| compound | space group | system | functional | remark | result |
|---|---|---|---|---|---|
| melt-quenched amorphous Ga<sub>2</sub>O<sub>3</sub>–ZrO<sub>2</sub> (81.8 mol% Ga<sub>2</sub>O<sub>3</sub>, 18.2 mol% ZrO<sub>2</sub>) | - | - | ML-DFT (r2SCAN) | a learned potential made the glass | static dielectric constant 12.3 |
| Re3B on ZnO(10-10) | - | - | ML-r²SCAN with HSE06 band edges | this method failed a lab check | electron barrier -0.03 eV |
| Sc<sub>2</sub>SrO<sub>4</sub> | Pnma, orthorhombic | - | ML-r²SCAN, quasi-harmonic to first order | - | mean linear thermal expansion at 300 K by r2SCAN 9.4 10⁻⁶/K |
| bilayer of GaBr<sub>3</sub> | - | - | ML-r²SCAN+rVV10 | this method failed a lab check | work of separation 0.170 J/m² |
| V<sub>8</sub>C<sub>2</sub>N | C2/m, monoclinic | (1 0 -1) surface | ML-r²SCAN+rVV10 | - | surface energy 3.27 J/m² |
| W<sub>4</sub>Ru<sub>2</sub>Ni<sub>2</sub>Cr<sub>2</sub>Al<sub>11</sub> | P-4m2, tetragonal | - | ML-DFT (r2SCAN) | - | formation energy -0.33 eV per atom |
| Rh(001)/TiSi-terminated Ti<sub>5</sub>Si<sub>3</sub>(10−11) interface | - | - | ML-r²SCAN+rVV10 | this method failed a lab check | work of separation 5.32 J/m² |
| Ni<sub>3</sub>Nb<sub>2</sub>Si | P6<sub>3</sub>/mmc, hexagonal | - | ML-DFT (r2SCAN) | - | mean linear thermal expansion at 300 K 8.2 ppm/K |
| body-centered cubic Nb(110)/orthorhombic MgTe<sub>2</sub>O<sub>5</sub>(010) interface | - | - | ML-r²SCAN+rVV10 | this method failed a lab check | work of separation 4.05 J/m² |
| In<sub>0.5</sub>Al<sub>0.5</sub>As<sub>0.125</sub>P<sub>0.875</sub>/Zn<sub>0.75</sub>Hg<sub>0.25</sub>S interface (substrate: GaAs(001)) | - | - | ML-HSE06 with spin–orbit coupling | this method failed a lab check | electron barrier from the first layer into the second -0.53 eV |
| Pa-3 SrN2O6(110) on Cc Cu2GeS3(010) | - | - | ML-r²SCAN+rVV10 with HSE06 band edges | - | valence offset (film less substrate) -4.15 eV |
| La<sub>4</sub>AsN<sub>2</sub> | Cmcm, orthorhombic | (1 0 0) surface | ML-DFT (r2SCAN) | - | work function 2.52 eV |
| PdO<sub>2</sub> | Pnnm, orthorhombic | - | ML-r²SCANh | - | electronic permittivity 15.5 |
| Sb(0001)/PbF<sub>2</sub>(110) interface | - | - | ML-r²SCAN+rVV10 | this method failed a lab check | work of separation 0.22 J/m² |
| AlSi<sub>3</sub>Te<sub>5</sub>Ru<sub>4</sub>S<sub>15</sub> | Pmmm, orthorhombic | - | ML-r²SCAN+rVV10 | - | estimated band gap 0.00 eV |
| Mo | Im-3m | dilute Al solute | ML-DFT (r2SCAN) | - | heat of solution from its element -0.65 eV |